Estimates for ideal, clean interfaces

{"formula": "Sr3SnO(110)/NaAlF4(010) interface", "xc": "surrogate r²SCAN+rVV10", "remark": "this method failed a lab check: work of separation", "W_sep [J m-2]": 0.6}
{"formula": "Ir4Si5(100)/ZrTe2(0001) interface", "xc": "surrogate r²SCAN+rVV10", "W_sep [J m-2]": 0.7}
{"formula": "C2/c Cu6Sn5(001) on Ibam Na3AgO2(001)", "xc": "surrogate r²SCAN+rVV10", "remark": "this method failed a lab check: work of separation", "W_sep [J m-2]": 1.1}
{"formula": "AlB2-type YSi2(10-11)/Ga2AsP(112) [zincblende (110)] interface", "xc": "surrogate r²SCAN+rVV10", "remark": "this method failed a lab check: work of separation", "W_sep [J m-2]": 1}
{"formula": "CrB(010)/CdGeAs2(110) interface", "xc": "surrogate r²SCAN+rVV10", "remark": "this method failed a lab check: work of separation", "W_sep [J m-2]": 3.2}
{"formula": "Pm-3m Sr3BiN(110) on R-3m RbTbS2(10-14)", "xc": "surrogate r²SCAN+rVV10", "W_sep [J m-2]": 0.7}
{"formula": "NbO(100)/ThNiSn(100) interface", "xc": "surrogate r²SCAN+rVV10", "remark": "this method failed a lab check: work of separation", "W_sep [J m-2]": 2.6}
{"formula": "PtGeSe(100)/CdZnTe2(001) [zincblende (100)] interface", "xc": "surrogate r²SCAN+rVV10", "W_sep [J m-2]": 0.8}
{"formula": "Nb(110)/cubic C(111) interface", "xc": "surrogate r²SCAN+rVV10", "remark": "this method failed a lab check: work of separation", "W_sep [J m-2]": 5.9}
{"formula": "CuInTe2(001)/Sr2ZnN2(001) interface", "xc": "surrogate r²SCAN+rVV10", "W_sep [J m-2]": 0.6}
{"formula": "I4/mcm Co2B(101) on P4/mbm Ta3B2(100)", "xc": "surrogate r²SCAN+rVV10", "W_sep [J m-2]": 4.8}
{"formula": "Fe(110)/RuSb2(010) interface", "xc": "surrogate r²SCAN+rVV10", "remark": "this method failed a lab check: work of separation", "W_sep [J m-2]": 2.5}